Estimates from a network trained on simulations for real and hypothetical materials (not simulated directly).

With ML-DFT-r2SCAN, we obtain for glassy yttrium magnesium titanium oxide (Mg/(Y+Mg+Ti) = 0.35, Ti/(Y+Mg+Ti) = 0.02) (remark: a learned potential made the glass) a formation energy of -3.30 eV/atom.
With ML-r²SCAN+D3, we obtain for glassy S-Sb (39 at.% Sb, balance S) (remark: a learned potential made the glass) a formation energy of -0.22 eV/atom.
Calculations on glassy aluminum silicon yttrium oxide (Si/(Al+Si+Y) = 0.36, Y/(Al+Si+Y) = 0.24) with ML-DFT-r2SCAN (remark: a learned potential made the glass) yield a formation energy of -3.22 eV/atom.
With ML-DFT-r2SCAN, we obtain for glassy aluminum scandium silicon oxide (Sc/(Al+Sc+Si) = 0.26, Si/(Al+Sc+Si) = 0.23) (remark: a learned potential made the glass) a formation energy of -3.22 eV/atom.